Approximate values: calculated results with some random noise added.

For P on Si's site next to a vacancy of Si in 3C-SiC (F-43m) (remark: P_Si–v_Si can rearrange into a lower defect; v_Si can rearrange into a lower defect), the binding energy of the complex (positive means attraction) for EF at the CBM at the approximate hybrid DFT (HSE06) level of theory is about 1.0 eV.
Estimated binding energy of the complex (positive means attraction) for (As_Ga-C_As)• formed from As_Ga•• + C_As′ for As on Ga's site next to C on As's site in zinc-blende GaAs (F-43m) (approximate hybrid DFT (HSE06)): 0.7 eV.
Q: What is the approximate hybrid DFT (HSE06) binding energy of the complex (positive means attraction) for (Sr_Hf-Ta_Hf)′′′′′ formed from Sr_Hf′′ + Ta_Hf′′′ for a Ta–Sr defect pair (Ta_Hf–Sr_Hf) in ordered Hf0.5Zr0.5O2 (Pc, #7, an ordered alloy) (remark: some electrons of Sr_Hf–Ta_Hf(-5) may be the host's own; Sr_Hf–Ta_Hf(-5) may not be converged; some electrons of Ta_Hf(-3) may be the host's own)? A: -0.70 eV.
[approximate PBE0] The binding energy of the complex (positive means attraction) for (Na_Ca-Y_Ca)× formed from Na_Ca′ + Y_Ca• for Na on Ca's site next to Y on Ca's site in CaF2 (Fm-3m) is 1.3 eV.
Checked the approximate PBE0 binding energy of the complex (positive means attraction) for (N_O-H_i)•••••• formed from N_O••••• + H_i• for N on O's site next to interstitial H in bixbyite In2O3 (Ia-3) (remark: N_O–H_i(+6) is lower with its parts further apart; N_O–H_i(+6) may not be converged; the host may rearrange around N_O–H_i(+6); N_O(+5) may not be converged) and got about -1.6 eV.
For the binding energy of the complex (positive means attraction) for (Sc_Si-vanadium_Si)• formed from Sc_Si× + vanadium_Si• for Sc on Si's site next to vanadium (V, which isn't a vacancy) on Si's site in 4H-SiC (P63mc), the approximate hybrid DFT (HSE06) value is about 0.2 eV.
The binding energy of the complex (positive means attraction) for Fermi level at the host's own trapped hole's level that approximate hybrid DFT (HSE06) assigns to Li on Ga's site next to interstitial Li in beta-Ga2O3 (C2/m) (remark: the host may rearrange around Li_Ga–Li_i(+2)) is 0.37 eV.
Turning to a Li–Ga defect pair (Li_i–Ga_Ge) in diamond-cubic Ge (Fd-3m, #227), the approximate hybrid DFT (HSE06) binding energy of the complex (positive means attraction) for EF at the VBM amounts to 0.39 eV.
Approximate DFT (r2SCAN) predicts the binding energy of the complex (positive means attraction) for (Ta_Hf-H_i)′′′ formed from Ta_Hf′′ + H_i′ for Ta on Hf's site next to interstitial H in HfZrO4 (Pc, an ordered alloy) (remark: some electrons of Ta_Hf–H_i(-3) may be the host's own) to be about 0.54 eV.
Q: What is the approximate PBE0 binding energy of the complex (positive means attraction) for (Y_Al-Zr_Al)′ formed from Y_Al× + Zr_Al′ for Y on Al's site next to Zr on Al's site in alpha-Al2O3 (R-3c)? A: 0.7 eV.
For an Y–C defect pair (Y_Zr–C_O) in monoclinic ZrO2, the binding energy of the complex (positive means attraction) for (C_O-Y_Zr)× formed from C_O• + Y_Zr′ expected from approximate PBE0 is 0.75 eV.
Estimated binding energy of the complex (positive means attraction) for (V_C-H_i)× formed from V_C• + H_i′ for a H–vacancy defect pair (H_i–V_C) in 3C-SiC (approximate hybrid DFT (HSE06)): about 2.23 eV.
With exchange and correlation described by approximate hybrid DFT (HSE06), the binding energy of the complex (positive means attraction) for (La_Hf-Sr_Hf)× formed from La_Hf× + Sr_Hf× for a Sr–La defect pair (Sr_Hf–La_Hf) in ordered Hf0.5Zr0.5O2 (Pc, #7, an ordered alloy) is about 1.0 eV.
